ML-r2SCAN with HSE06 band edges gives the N_O defect in PdCa2O4 [Pbam, no. 55] (remark: further charges may be stable) a (0/-1) defect level above the top of the valence band of 2.00 eV.
ML-r2SCAN with HSE06 band edges gives the V_Dy defect in DyLaO2Cl2 [P4mm, no. 99] (remark: further charges may be stable; 4f levels left out) a (0/-1) defect level above the top of the valence band of 1.37 eV.
ML-HSE06 gives P on S's site in CuAlGeS4 [I-4] (remark: further charges may be stable) a (0/-1) defect level above the top of the valence band of 1.46 eV.
ML-r2SCAN with HSE06 band edges gives Mg on Zn's site in Zn2Sn2As3P [C2] (remark: further charges may be stable) a (0/-1) defect level above the top of the valence band of 1.46 eV.
ML-r2SCAN with HSE06 band edges gives the O_i defect in RhMoAl2O6 [P4_32_12, no. 96] (remark: further charges may be stable) a (0/-1) defect level above the top of the valence band of 1.88 eV.
ML-DD-RSH-CAM gives the H_i defect in ordered Hf0.5Ti0.5O2 [I4_1/a, no. 88] (remark: further charges may be stable) a (0/-1) defect level above the top of the valence band of 5.06 eV.
ML-r2SCAN with HSE06 band edges gives the Li_Ca defect in SnCa3O [Pm-3m, no. 221] (remark: further charges may be stable) a (0/-1) defect level above the top of the valence band of 0.00 eV.
ML-DD-RSH-CAM gives the Mg_S defect in Cd2Al4MgSb2S12 [Pnma, no. 62] (remark: further charges may be stable) a (0/-1) defect level above the top of the valence band of 2.90 eV.
ML-r2SCAN with HSE06 band edges predicts that the N_Ge defect in ordered FeGe0.5Si0.5As2 [I-4, no. 82] (remark: further charges may be stable) has a (0/-1) defect level above the top of the valence band of 0.61 eV.
ML-HSE06 gives the C_O defect in post-titanite CaGe2O5 (remark: further charges may be stable) a (0/-1) defect level above the top of the valence band of 3.29 eV.
ML-HSE06 predicts that the W_i defect in Si6MoW2O21 [P-6, no. 174] (remark: further charges may be stable) has a (0/-1) defect level above the top of the valence band of 4.00 eV.
ML-DD-RSH-CAM gives the Mg_Sr defect in SrSO4 [Pnma, no. 62] (remark: further charges may be stable) a (0/-1) defect level above the top of the valence band of 7.91 eV.